Machine-learning estimates, not calculations

Q: What does estimated HSE06 give for the K-As pair (K<sub>C</sub>–As<sub>Si</sub>) in 4H-SiC (remark: shallow levels aren't counted)?
A: The (-/2-) double acceptor level above the valence band is 2.07 eV.